A fitted model's guesses for real and hypothetical materials:

According to ML-r²SCAN+rVV10, a two-layer CaTiO3 slab (remark: this method failed a lab check) has a work of separation of 0.395 J/m². According to ML-r²SCAN+rVV10 with HSE06 band edges, chlorine incorporated on the bromine sublattice in KTl2YBr6 (potassium thallium yttrium bromide) in R3, rhombohedral (at the allowed chemical potentials that minimize its formation energy) (remark: further charges may be stable) has a formation energy with Fermi level in mid gap of 0.25 eV.